Learned estimates of DFT results for real and hypothetical materials.

tetragonal Ca2CoH5 (I4mm) was studied in ML-r2SCAN, where its conduction-band effective mass equals 1.0 m₀.
Na3LiGe2OsF13 (P21) was studied in ML-r2SCAN, where its conduction-band effective mass equals 37 m₀.
monoclinic CsK5Mg6F18 (C2/m) was studied in ML-r2SCAN+rVV10, where its conduction-band effective mass equals 0.5 m₀.
monoclinic LaV3O8 (C2) was studied in ML-r2SCAN+U, where its conduction-band effective mass equals 6 m₀.
Within ML-r2SCAN+rVV10, triclinic CuSnSbTe2Se (P-1) is found to have a conduction-band effective mass of 0.3 m₀.
monoclinic KNa5TlGeF11 (P21/m) was studied in ML-r2SCAN+rVV10, where its conduction-band effective mass equals 1.5 m₀.
monoclinic SrWN3 (P21/c) was studied in ML-r2SCAN, where its conduction-band effective mass equals 1.2 m₀.
Within ML-r2SCAN, triclinic Nb2Sb4O11 (P-1) is found to have a conduction-band effective mass of 2.7 m₀.
Within ML-r2SCAN, rhombohedral ordered In0.5Ga0.5Sb (R3m) is found to have a conduction-band effective mass of 0.05 m₀.
Within ML-r2SCAN, without spin-orbit coupling, over all directions, monoclinic Na4CaSi2Se6 (C2) is found to have a conduction-band effective mass of 0.8 m₀.
Cs2K4Pu2TiCl15 (Pmm2) was studied in ML-r2SCAN+U+rVV10, where its conduction-band effective mass equals 19 m₀.
Within ML-r2SCAN+rVV10, triclinic C10H6N2O4S (P-1) is found to have a conduction-band effective mass of 6 m₀.
Within ML-r2SCAN, triclinic Ti8Ni4Sb8PdRu3 (P-1) is found to have a conduction-band effective mass of 2.0 m₀.
monoclinic RuO(CrO4) (C2/c) was studied in ML-r2SCAN, where its conduction-band effective mass equals 1.0 m₀.
Within ML-r2SCAN, tetragonal Gd4Si2O7S3 (I41/amd) is found to have a conduction-band effective mass of 7 m₀.
monoclinic Cs3VCl6 (C2/m) was studied in ML-r2SCAN+U+rVV10, where its conduction-band effective mass equals 25 m₀.